formula & space group & case & method & remark & result \\
\hline
SrPtIn5 & P4/mmm & - & ML-PBEsol & - & bulk resistivity at room temperature 14.6 micro-ohm cm \\
InAs$_{0.6875}$Sb$_{0.3125}$/MgSe$_{0.9375}$Te$_{0.0625}$, (001) orientation, at the in-plane lattice constant of InP & - & - & ML-HSE06 + spin-orbit coupling & this method failed a lab check & conduction band discontinuity ΔE$_{c}$ (positive if higher in MgSe$_{0.9375}$Te$_{0.0625}$) 1.08 eV \\
NiMo$_{2}$O$_{7}$ & Pa$\bar{3}$ & - & ML-r2SCAN & - & bulk modulus K 39.7 GPa \\
rhombohedral ZnSnF$_{6}$(01$\bar{1}$2)/rhombohedral B$_{6}$As(10$\bar{1}$1) stack & - & - & ML-r²SCAN+rVV10 with HSE06 band edges & - & valence band discontinuity ΔE$_{v}$ (positive if higher in ZnSnF$_{6}$) -3.80 eV \\
Pd$_{4}$GeSi$_{3}$ & Pm & - & ML-r2SCAN & - & E$_{f}$ -0.46 eV atom⁻¹ \\
YSi$_{6}$N$_{9}$ & Cmcm & neutral N monovacancy, N-rich & ML-r2SCAN & - & E$_{form}$ 4.60 eV \\
glassy Ge$_{64}$Sb$_{12}$Te$_{24}$ & - & - & ML-r²SCAN+rVV10 & a learned potential made the glass & gravimetric density 5.50 g/cm³ \\
K$_{8}$TlSb$_{7}$Se$_{17}$ & R$\bar{3}$m & - & ML-HSE06, on the structure from r²SCAN+rVV10 & - & high-frequency dielectric constant (HSE06) 8.6 \\
Co4Si4C7 & P-3m1 & - & ML-HSE06 & - & estimated E$_{g}$ 0.00 eV \\
Nb$_{2}$PdS$_{6}$ & C2/m & - & ML-r²SCAN+rVV10 & - & E$_{f}$ -0.94 eV atom⁻¹ \\
Lu$_{2}$Hf$_{2}$O$_{5}$S$_{2}$ & I4/mmm & - & ML-r2SCAN & - & CBM effective mass 0.64 m_0 \\
HCuMg$_{6}$O$_{8}$ & Fm$\bar{3}$m & - & ML-HSE06 & - & estimated E$_{g}$ 2.47 eV \\
Ni3Ge2 & Im-3m & (110) surface & ML-r2SCAN & - & work function φ 4.77 eV \\
Hf2Ni on AlAs(001) & - & - & ML-r2SCAN & - & interface energy per unit area 0.32 J/m2 \\
BaNiInSe$_{3}$ & Cmcm & - & ML-r²SCAN+rVV10 & without LO-TO splitting & highest Γ-point phonon frequency 231 1/cm \\
(001) PbRh$_{4}$ScZrN surface & P4/nmm & - & ML-r2SCAN & - & surface energy γ 0.87 J/m2 \\
glassy (Bi$_{2}$O$_{3}$)$_{0.399}$(SiO$_{2}$)$_{0.392}$(TiO$_{2}$)$_{0.21}$ & - & - & ML-r²SCAN+rVV10 & a learned potential made the glass & formation energy per atom (E$_{form}$) -2.17 eV atom⁻¹ \\
SrCaNbB$_{2}$W$_{2}$ & P4/mbm & - & ML-PBEsol & - & bulk resistivity at room temperature 36.8 micro-ohm cm \\
glassy Sb$_{17}$Te$_{28}$Se$_{45}$S$_{10}$ & - & - & ML-r²SCAN with HSE06's shift & a learned potential made the glass; this method failed a lab check & estimated optical band gap (Tauc) 0.88 eV \\
SrHfP2 & I-42d & - & ML-r²SCAN+D4 & - & estimated E$_{g}$ 1.35 eV \\
SrCa$_{5}$Sb$_{4}$ & P$\bar{3}$m1 & - & ML-r2SCAN & - & ε$_{∞}$ 7.87 \\
LiMgCd$_{3}$InO$_{6}$ & Pmc2$_{1}$ & - & ML-r²SCAN and HSE06 & - & ε$_{∞}$ 3.99 \\
Zn$_{3}$Pd$_{3}$Al$_{2}$ & P6$_{3}$/mcm & - & ML-r2SCAN & - & E$_{f}$ -0.55 eV atom⁻¹ \\
UZnAsN & R$\bar{3}$m & - & ML-r2SCAN & - & shear elastic modulus 56 GPa \\